Estimates from a network trained on simulations for possibly hypothetical materials (not calculations):

crystal	symmetry	system	functional	remark	result
I41/amd YVO4 (100) covered by P6/mmm NbB2 (0001)	-	-	ML-r2SCAN+rVV10 with HSE06 band edges	this method failed a lab check	n-type SBH 0.43 eV
AcFeIr2	R-3m, #166	(10-14) surface plane	ML-PBEsol	-	γ_surf 1.67 J/m^2
ZnxCd1−xSe (x = 0.1875)/Cd0.25Mg0.75S0.6875Se0.3125, (110) orientation, at the in-plane lattice constant of GaSb	-	-	ML-HSE06 + SOC	this method failed a lab check	conduction band offset E_c(Cd0.25Mg0.75S0.6875Se0.3125) − E_c(Zn0.1875Cd0.8125Se) 0.67 eV
Rh2In2Ga	P4/mbm	-	ML-r2SCAN	-	ħω_p 4.79 eV
CaAgScSe3	P21/m	-	ML-HSE06	-	estimated E_gap 1.27 eV
F19Sr8V6	C2, #5	-	ML-r2SCAN+U	-	hole effective mass m_p* 12.0 m_e
CoNi2O6Rb	C2/m, #12	-	ML-r2SCANh	-	heat of formation -1.22 eV/atom
MgNb2O8V2	C2, #5	-	ML-r2SCAN+U	-	hole effective mass m_p* 12.5 m_e
Ni3STi4	P21/c, #14	-	ML-r2SCAN	-	intrinsic resistivity at 300 K 125 μΩ·cm
amorphous Ni69B16Si15	-	-	ML-r2SCAN	a learned potential made the glass	formation energy per atom -0.26 eV/atom
amorphous H84Ti16	-	-	ML-r2SCAN	a learned potential made the glass; the modulus is about 15% above a fully relaxed glass's	Young's modulus 91 GPa
AlP2RbS7	C2, #5	-	ML-r2SCAN	without LO-TO splitting	top zone-centre optical mode 610 cm-1
Fm-3m KH (100)/P4/nmm BaZrN2 (001) interface	-	-	ML-r2SCAN+rVV10 with HSE06 band edges	-	valence band offset E_v(KH) − E_v(BaZrN2) -1.89 eV
FeRu/ZrO2	-	-	ML-r2SCAN	a learned potential made the glass; this method failed a lab check	WF_eff 4.41 eV
Al3GaRh2ScZr2	P63mc, #186	-	ML-r2SCAN	-	estimated E_gap 0.00 eV
B2MnW2	Immm, #71	-	ML-r2SCAN	-	ħω_p 4.05 eV
Al5CaIr3	Cmcm, #63	-	ML-r2SCAN	-	estimated E_gap 0.00 eV
LiFeB2O5	P21/m	-	ML-HSE06	-	estimated E_gap 3.65 eV
CrO8P2Sb	P21/m, #11	-	ML-r2SCAN+U	-	effective mass of electrons 8.1 m_e
Er2Pt–AlGaN2 (000-1) interface	-	-	ML-r2SCAN with HSE06 band edges	this method failed a lab check; 4f levels left out	n-type SBH 1.65 eV
K2Rb2BiPdAu	P-1	-	ML-r2SCAN	-	electronic part of the relative permittivity (ε_el) 7.50
Mg–Si–P–O glass (15.7 at.% Mg, 14.2 at.% Si, 7.5 at.% P and 62.7 at.% O)	-	-	ML-r2SCAN+rVV10	a learned potential made the glass	mass density 2.67 g/cm³
CdS1−xSex (x = 0.3125)/AlAs1−xSbx (x = 0.25), (001) orientation, at the in-plane lattice constant of InAs	-	-	ML-HSE06 + SOC	this method failed a lab check	conduction band offset E_c(AlAs0.75Sb0.25) − E_c(CdS0.6875Se0.3125) 0.73 eV
AsNb2S10	Imm2, #44	-	ML-r2SCAN+rVV10	-	hole effective mass m_p* 3.6 m_e